A fitted model's guesses for materials that may not exist (not calculations):

Within ML-r2SCAN, amorphous (Sc₂O₃)₀.₇₆₆(Nb₂O₅)₀.₁₀₃(PbO)₀.₁₃₁ (remark: a learned potential made the glass) is found to have a static dielectric constant of 22.6. Within ML-r2SCAN, amorphous (Al₂O₃)₀.₃₄₇(Ta₂O₅)₀.₃₄₇(SiO₂)₀.₃₀₅ (remark: a learned potential made the glass) is found to have a static dielectric constant of 10.0. Within ML-r2SCAN, amorphous Ta25Te25Se27S23 (remark: a learned potential made the glass) is found to have a static dielectric constant of 18.4. amorphous (SiO₂)₀.₆₉₄(La₂O₃)₀.₁₀₄(TiO₂)₀.₁₅(B₂O₃)₀.₀₅₂ was studied in ML-r2SCAN (remark: a learned potential made the glass), where its static dielectric constant equals 8.3.